cubic ScAg in Pm-3m, #221, migration of the Ag interstitial, path: the easiest by ML-r2SCAN on a learned potential's paths → migration energy ΔE_m 0.21 eV